Wherever a method is named below, the value is a machine-learned estimate of what it would give, not a calculation or measurement. Some random noise has been added.

ML-predicted r2SCAN interfacial segregation energy (energy at the preferred interface site, taking the semiconductor interior as zero) for interstitial molybdenum sitting between the Cr film and the Ge (111) surface (remark: an idealized interface): -2.6 eV.
We consider the Be_{In}–Cl_{i} pair in CuAu-I ordered In0.5Ga0.5As (atomically ordered alloy), for which the ML-predicted HSE06 binding energy (neutral defects, positive means attraction) is about 0.7 eV.
We consider the Fe_i defect at the plane of contact between NbGe2 (CrSi2 type) and Si (100) (remark: an idealized interface), for which the ML-predicted r2SCAN interface segregation energy (referenced to the dopant inside the semiconductor, negative if the best interface site attracts it) is -2.7 eV.
Note that the ML-predicted r2SCAN segregation energy for interstitial vanadium at an interface site in the Al/Ge (111) stack (remark: an idealized interface) is -2.08 eV.
Density functional theory with ML-predicted HSE06 puts the E<sub>bind</sub> for neutral pair from neutral constituents (> 0 is attractive) for a complex of O at an interstitial site and Li at an interstitial site in zincblende ZnS at about 3.0 eV.
